{"formula": "Ca2CoGeN", "sg": "P4/mmm, no. 123", "xc": "ML-r2SCAN", "elastic stiffness C44 [GPa]": 42.1}
{"formula": "RhTi2Te4", "sg": "C2/m, no. 12", "xc": "ML-r2SCAN", "ε_2 at 3 eV excluding the intraband (Drude) term": 11.8}
{"formula": "Pb3TiO5", "sg": "Pnma, no. 62", "xc": "ML-r2SCAN", "elastic stiffness C33 [GPa]": 59}
{"formula": "Ta3V3CuIr3Rh2", "sg": "P1, no. 1", "xc": "ML-r2SCAN", "unscreened plasma energy of the conduction electrons [eV]": 2.58}
{"formula": "Cs2NaPu2HfF13", "sg": "P-4m2, no. 115", "xc": "ML-HSE06", "μ_0M_s [T]": 0.296}
{"formula": "Ba2SiTe4", "sg": "P21/m", "case": "at 300 K", "xc": "ML-r²SCAN+rVV10", "κ_L at 100 nm grain size [W/(m K)]": 0.50}
{"formula": "C5H6ClNO5", "sg": "P-1, no. 2", "xc": "ML-r²SCAN+rVV10 shifted to the HSE06 gap", "α at 589 nm (direct transitions only) [per μm]": 0.0}
{"formula": "C12H14AgN7O3", "sg": "C2/c, no. 15", "xc": "ML-r²SCAN+rVV10 shifted to the HSE06 gap", "ideal solar conversion efficiency of a 0.5 micron thick PV cell without phonon-assisted absorption [%]": 1.2}
{"formula": "P21212 As2SO6(001) on R-3 CaPtF6(01-12)", "xc": "ML-r²SCAN+rVV10 with HSE06 band edges", "E_c(As2SO6) - E_c(CaPtF6) [eV]": 2.15}
{"formula": "Ca3NiLi3Ge2", "sg": "P-62m, no. 189", "xc": "ML-r2SCAN", "ρ_calc [g/cc]": 3.06}
{"formula": "Péligot's salt", "sg": "P21/c, no. 14", "case": "neutral O vacancy (V_O), μ_O at the O-rich limit", "xc": "ML-r2SCAN", "change in total magnetic moment [μ_B]": 0.77}
{"formula": "C8H12CaN2O8", "sg": "P21/c", "xc": "ML-r²SCAN + spin-orbit coupling", "spin-splitting parameter α of the valence band [eV Å]": 0.0000}
{"formula": "Na6ZrO5", "sg": "I4mm, no. 107", "xc": "ML-r²SCAN shifted to the HSE06 gap", "refractive index n_c at 589 nm": 1.71}
{"formula": "R-3m NaScO2(0001) on P3121 Se(10-10)", "xc": "ML-r²SCAN+rVV10 with HSE06 band edges", "E_c(NaScO2) - E_c(Se) [eV]": 4.13}
{"formula": "BaCoAgP", "sg": "P4/nmm, no. 129", "xc": "ML-r2SCAN", "largest on-site spin moment (sphere-integrated) [μ_B]": 0.59}
{"formula": "Ca4Bi3O10", "sg": "I4/mmm", "xc": "ML-r2SCAN", "A_U": 0.44}
{"formula": "CsYZnSe3", "sg": "Pnma, no. 62", "case": "calculated at 300 K", "xc": "ML-r²SCAN+rVV10", "volumetric heat capacity at constant volume [MJ/(m³ K)]": 1.35}
{"formula": "RbLiZn3O4", "sg": "Cm, no. 8", "xc": "ML-HSE06", "predicted min. direct gap [eV]": 3.33}
{"formula": "Ca2Ni2Rh", "sg": "Fm-3m", "xc": "ML-r2SCAN", "fraction of daylight transmitted by a 10-nm-thick film [%]": 28.5}
{"formula": "Ag2MgFeO4", "sg": "P2/m, no. 10", "xc": "ML-r²SCAN+U", "total magnetic moment per atom [μB per atom]": 0.001}
{"formula": "Ta7Zn13Ni12Ru7", "sg": "I-4m2, no. 119", "xc": "ML-r2SCAN", "average interband ε₂ between 800 and 2500 nm": 40.0}
{"formula": "beta-thorium(IV) chloride", "case": "Y dopant on a Th site (Y_Th)", "xc": "ML-r²SCAN+rVV10 with HSE06 band edges", "remark": "further charges may be stable", "charge-state transition level (+1/0) under the CBM [eV]": 4.47}
{"formula": "Li2ScUS4", "sg": "P2/m", "xc": "ML-r2SCAN", "perceptual lightness L*": 46.3}
{"formula": "Sr2Pt4SnSb3", "sg": "P-4m2, no. 115", "xc": "ML-r2SCAN", "ε_2 at 2 eV excluding the intraband (Drude) term": 12.3}